Estimated by a model fitted to DFT

Crystal  Theory  Remark  Ideal work of separation [J m⁻²]
monoclinic Ni₃Sn₄(001) deposited on trigonal CaCd₂Sb₂(0001)  estimated r2SCAN+rVV10  this method failed a lab check: work of separation  1
anti-ThCr2Si2-type Gd₂BiO₂(001) deposited on rhombohedral LiPb(10-11)  estimated r2SCAN+rVV10  -  1.57
cubic GaSb(110) deposited on tetragonal LaOBr(001)  estimated r2SCAN+rVV10  -  0.21
tetragonal Pt₃Ge(101) deposited on MAX-phase Zr₂InN(0001)  estimated r2SCAN+rVV10  -  5.2
tetragonal CoSn₂(100) deposited on cubic TiIr₃(111)  estimated r2SCAN+rVV10  -  2.72
fcc Au(111) deposited on cubic La(111)  estimated r2SCAN+rVV10  -  2.93
P213 CoSi(111) on Pm-3m FeRh(100)  estimated r2SCAN+rVV10  -  4.21
Pmmn Cu3Sn(001) on P21/c Ca3WO6(001)  estimated r2SCAN+rVV10  this method failed a lab check: work of separation  0.92